Output of a DFT surrogate for possibly hypothetical materials (not simulated directly).

Q: What does ML-r2SCAN give for O5 Rh1 Sc1 Sr2 (space group Pm)?
A: The shear modulus is 61 GPa.